Output of a DFT surrogate for known or invented materials (not calculations):

We ran ML-r²SCAN+rVV10 with HSE06 band edges on the CaMg2Sb2 (0001)/AlF3 (0001) heterointerface and found that its ΔEv (film relative to the substrate) is 7.04 eV.
We ran ML-r²SCAN+rVV10 with HSE06 band edges on P42/mnm ZnF2(100) on F-43m AlP(110) and found that its ΔEv (film relative to the substrate) is -4.18 eV.